# Output of a DFT surrogate for possibly hypothetical materials (not calculations)

We ran ML-r2SCAN+rVV10 on BaSn2Te3 [C2/c] and found that its elastic constant (C11) is 48 GPa.
When Hf17Te18 [P4mm] is calculated with ML-r2SCAN+rVV10, the elastic constant (C11) is 143 GPa.
We ran ML-r2SCAN+rVV10 on Mn(AsF6)2 [P-1] and found that its elastic constant (C11) is 45 GPa.
We ran ML-r²SCAN on CoNiMg$_{2}$Ge$_{2}$ [C2/m, monoclinic] and found that its elastic constant (C11) is 168 GPa.
We ran ML-r²SCAN on TiMoV [Pnma] and found that its elastic constant (C11) is 242 GPa.
When NpPuAs$_{2}$H$_{2}$S [Cm, monoclinic] is calculated with ML-r²SCAN, the elastic constant (C11) is 124 GPa.
We ran ML-r²SCAN on Nb$_{6}$HfGe$_{6}$ [P6/mmm, hexagonal] and found that its elastic constant (C11) is 309 GPa.
When Y$_{6}$BiSbRu [P$\bar{6}$2m, hexagonal] is calculated with ML-r²SCAN, the elastic constant (C11) is 99 GPa.
When Ru$_{5}$CoMn$_{2}$ [Pmm2, orthorhombic] is calculated with ML-r²SCAN, the elastic constant (C11) is 418 GPa.
When Cr$_{8}$LaTa$_{3}$ [Immm, orthorhombic] is calculated with ML-r²SCAN, the elastic constant (C11) is 213 GPa.
We ran ML-r²SCAN on Mg2Pt2Au3 [Pmm2] and found that its elastic constant (C11) is 203 GPa.
We ran ML-r²SCAN on Al$_{3}$Pt [Immm, orthorhombic] and found that its elastic constant (C11) is 203 GPa.
When SrTe$_{2}$ZnAl [Imm2, orthorhombic] is calculated with ML-r²SCAN, the elastic constant (C11) is 72 GPa.
We ran ML-r2SCAN+rVV10 on C$_{14}$H$_{10}$N$_{2}$O$_{4}$PtTe$_{4}$ [P$\bar{1}$, triclinic] and found that its elastic constant (C11) is 31 GPa.
When In$_{3}$RhSc$_{12}$ [P4/mmm, tetragonal] is calculated with ML-r²SCAN, the elastic constant (C11) is 104 GPa.
We ran ML-r²SCAN on Mn$_{3}$W$_{3}$B$_{8}$ [Pmm2, orthorhombic] and found that its elastic constant (C11) is 566 GPa.
When VCoMg$_{2}$O$_{6}$ [P1, triclinic] is calculated with ML-r2SCAN+U, the elastic constant (C11) is 325 GPa.
When Zr2Ag3P7Pd9 [R3m] is calculated with ML-r²SCAN, the elastic constant (C11) is 194 GPa.
We ran ML-r²SCAN on RhGaIn$_{10}$YCa [P$\bar{3}$m1, trigonal] and found that its elastic constant (C11) is 84 GPa.
We ran ML-r²SCAN on CeC$_{2}$O$_{6}$ [Ibam, orthorhombic] and found that its elastic constant (C11) is 140 GPa.
We ran ML-r²SCAN on RuCrSrP$_{2}$ [I$\bar{4}$m2, tetragonal] and found that its elastic constant (C11) is 186 GPa.
We ran ML-r2SCAN+rVV10 on LaGeP$_{2}$ [P4/mbm, tetragonal] and found that its elastic constant (C11) is 126 GPa.
We ran ML-r²SCAN on Ti$_{3}$SiGa$_{2}$ [P4/mmm, tetragonal] and found that its elastic constant (C11) is 227 GPa.
When Fr2K4Hf3F18 [Cm] is calculated with ML-r2SCAN+U, the elastic constant (C11) is 58 GPa.
When Pa3Pt2Zn [P4mm] is calculated with ML-r²SCAN, the elastic constant (C11) is 186 GPa.
We ran ML-r2SCAN+rVV10 on InPd$_{2}$Li$_{2}$ [R$\bar{3}$m, rhombohedral] and found that its elastic constant (C11) is 134 GPa.
We ran ML-r2SCAN and PBEsol+U on Au$_{2}$Na$_{2}$P$_{2}$S$_{6}$ [P2/m, monoclinic] and found that its elastic constant (C11) is 39 GPa.
We ran ML-r²SCAN on Sr2PbZnC [P4/mmm, no. 123] and found that its elastic constant (C11) is 81 GPa.
When Ba$_{3}$Al$_{12}$CuSi$_{6}$Rh$_{2}$ [P4/mmm, tetragonal] is calculated with ML-r²SCAN, the elastic constant (C11) is 153 GPa.
We ran ML-r²SCAN on Bi$_{2}$TlHf$_{2}$Sc [I4mm, tetragonal] and found that its elastic constant (C11) is 113 GPa.
When ScCo2P2 [P4/nmm] is calculated with ML-r²SCAN, the elastic constant (C11) is 286 GPa.
When Pd$_{14}$Ag$_{10}$MnMg$_{3}$ [C2, monoclinic] is calculated with ML-r²SCAN, the elastic constant (C11) is 192 GPa.